GaSb/In0.3125Al0.5Ga0.1875Sb heterostructure, (001) orientation, at the in-plane lattice constant of InAs by ML-HSE06 + spin-orbit coupling (remark: this method failed a lab check) => hole barrier from the first layer into the second 0.11 eV
I41/amd Sn(100) on Pm-3n Cr3Si(110) by ML-r2SCAN+rVV10 (remark: this method failed a lab check) => work of separation 3.45 J/m²